Note: every value here is a machine-learned estimate of the named method's result; none was calculated or measured. Some random noise has been added.

The table lists the ML-estimated r2SCAN segregation energy (negative when the best interface site is more stable than a site inside the semiconductor) for FeGe on Ge(001) with the Bi_Ge substitutional defect at the interface (remark: an idealized interface) as -1.73 eV.
Property: interfacial dopant segregation energy; system: the Mg_Si substitutional defect at the interface of Si(001) with an overlayer of amorphous Hf0.6Mg0.4O1.6 (remark: an idealized interface; a learned potential made the glass); ML-estimated r2SCAN value: about -1.8 eV.
For a system consisting of the first-neighbour pair formed by Mo substituting for Ce and C occupying one Ce site in fluorite CeO2, the ML-estimated HSE06 neutral-pair binding energy (positive when the pair is more stable than its separate neutral parts) is 0.6 eV.
For one As atom in place of a host Ge atom at the interface of Ge(111) with an overlayer of Pd2Si (remark: an idealized interface), the dopant segregation energy (best interface site relative to the semiconductor interior, negative if the interface is preferred) expected from ML-estimated r2SCAN is -0.8 eV.
Evaluating the pairing energy (isolated neutral defects minus neutral pair, positive if bound) for substitutional Pt on the Sn site and P substituting for O in adjacent positions in the SnO2 lattice with ML-estimated HSE06 gives 1.6 eV.
At the ML-estimated HSE06 level, the binding energy (energy released when two neutral defects form a neutral pair) for the 1NN complex of an interstitial Ru atom with Ba at a site normally held by Si in silicon is 2.84 eV.
In the ML-estimated HSE06 description of the defect in Ge (Fd-3m) made by adding one S atom in an interstitial position to a vacancy decorated with four N on adjacent substitutional sites, the interstitial detachment energy (cost of moving the added interstitial far from the cluster, all species neutral) is 1.9 eV.
Here the segregation energy for one Sc atom in an interstitial position at the buried interface of Fe3Si-covered Si(111) (remark: an idealized interface) is given by ML-estimated r2SCAN as -2.7 eV.
